ML-r2SCAN meta-GGA gives AuGa2SiV12 (Pmmm, No. 47) a states at the Fermi level of 1.12 per eV per atom.
ML-r2SCAN meta-GGA gives AlNiY (Cmcm, No. 63) a colour CIELAB (L*) of 77.6.
ML-r2SCAN meta-GGA predicts that B7BaNbV5 (R-3m, No. 166) has a unscreened plasma energy of free electrons of 2.85 eV.
ML-r²SCAN+rVV10 gives Ca3N2 (calcium nitride) (P-3m1, No. 164) a hole mass (in the ab plane) of 2.30 m_e.
ML-r²SCANh gives Ag23BInP7S32 (P1, No. 1) a density of 4.74 g/cm³.
ML-r²SCAN+rVV10 gives AgSe3Br (Pmna) (at 300 K) a median lifetime (heat carriers) of 8.6 ps.
ML-r2SCAN meta-GGA gives AlNb3Sc2Si5Tm2 (R3m, No. 160) (remark: 4f moments left out) a magnetic moment of 0.000 μB per atom.
ML-r2SCAN meta-GGA gives Pd6TaV (P4/mmm, No. 123) an absorption of a small sphere in water (400 to 700 nm) of 8.02 μm²/μm³.